Estimates for ideal, clean interfaces

| Formula | Method | Remark | Work of separation [J/m²] |
|---|---|---|---|
| B3 BeTe (111)A covered by rhombohedral Ti₅Al₂C₃ (0001) | ML-estimated r²SCAN+rVV10 | this method failed a lab check: work of separation | 2.6 |
| rhombohedral CuRhO₂ (011̄2) covered by hexagonal MnBi (101̄0) | ML-estimated r²SCAN+rVV10 | this method failed a lab check: work of separation | 1.68 |
| hexagonal NbSi₂ (101̄0) covered by monoclinic CuAl (001) | ML-estimated r²SCAN+rVV10 | - | 3.23 |
| Fm-3m NdSe(100) on Fm-3m Co(111) | ML-estimated r²SCAN+rVV10 | - | 2.17 |
| Ca(001) on NiGe(210) (MnP structure) | ML-estimated r²SCAN+rVV10 | this method has passed no lab check, and failed one on pairs that react | 2.25 |
| orthorhombic Ag₂GeS₃ (100) covered by hexagonal C (0001) | ML-estimated r²SCAN+rVV10 | this method failed a lab check: work of separation | 0.29 |
| cubic La₂Hf₂O₇ (110) covered by trigonal CaSb₂O₆ (101̄2) | ML-estimated r²SCAN+rVV10 | - | 1.17 |
| rhombohedral GaBO₃ (101̄1) covered by tetragonal Ta₃B₂ (110) | ML-estimated r²SCAN+rVV10 | this method failed a lab check: work of separation | 2.53 |
| trigonal Co₂AlSi₂ (011̄1) covered by face-centered cubic Al (100) | ML-estimated r²SCAN+rVV10 | - | 2.88 |
| orthorhombic RuB₂ (001) covered by tetragonal Ta₅Si₃ (110) | ML-estimated r²SCAN+rVV10 | - | 5.2 |
| tetragonal TiGa₃ (112) covered by CrSi2-type NbGe₂ (101̄1) | ML-estimated r²SCAN+rVV10 | - | 2.37 |
| Pm-3m CoGa(111) on F-43m ZnSe(111)A | ML-estimated r²SCAN+rVV10 | this method failed a lab check: work of separation | 1.95 |